ML estimates for materials that may not exist (not calculations)

Task: estimate the ML-r²SCAN+U result for MgBa<sub>4</sub>O<sub>5</sub> (Cmc2<sub>1</sub>).
Answer: shear modulus μ 27.1 GPa

Q: What does ML-r2SCAN meta-GGA give for Ti5NbPt2 (P-4m2)?
A: The shear modulus μ is 82 GPa.